Machine-learning estimates, not calculations

With ML-r2SCAN+rVV10, we obtain for a Tm (10-11)/CaF<sub>2</sub> (111) stack (remark: this method failed a lab check: work of separation) a W<sub>sep</sub> of 1.1 J/m^2. Calculations on a Mg (10-10)/AlGaN<sub>2</sub> (100) [wurtzite (11-20)] stack with ML-r2SCAN+rVV10 (remark: this method failed a lab check: work of separation) yield a W<sub>sep</sub> of 1.8 J/m^2. Calculations on a VRh<sub>3</sub> (110)/Lu<sub>2</sub>O<sub>3</sub> (110) stack with ML-r2SCAN+rVV10 (remark: this method failed a lab check: work of separation) yield a W<sub>sep</sub> of 2.6 J/m^2. Calculations on an AgScO<sub>2</sub> (01-12)/KO (110) stack with ML-r2SCAN+rVV10 yield a W<sub>sep</sub> of 1 J/m^2.